Machine-learning estimates, not calculations

crystal & method & remark & W$_{sep}$ [J/m^2] \\
\hline
AuSn (10$\bar{1}$1) on top of silver (110) & ML-r2SCAN+rVV10 & - & 1.89 \\
chromium dioxide (101) on top of chromium tetraboride (100) & ML-r2SCAN+rVV10 & - & 3.45 \\
WSi-ended pentatungsten trisilicide (110) with a lithium (110) overlayer & ML-r2SCAN+rVV10 & this method has passed no lab check, and failed one on pairs that react & 2.36 \\
molybdenum phosphide (0001) on top of indium phosphide (111)B & ML-r2SCAN+rVV10 & this method failed a lab check: work of separation & 4.12 \\
erbium (0001) on top of hexagonal molybdenum ditelluride (0001) & ML-r2SCAN+rVV10 & this method failed a lab check: work of separation & 1.85 \\
tricalcium tungstate (001) on top of lanthanum disilicate (001) & ML-r2SCAN+rVV10 & - & 1.23 \\
tetragonal barium titanate (100) on top of sodium bromide (100) & ML-r2SCAN+rVV10 & - & 1.03 \\
aluminum diboride (0001) on top of tungsten carbide (10$\bar{1}$1) & ML-r2SCAN+rVV10 & - & 4.33 \\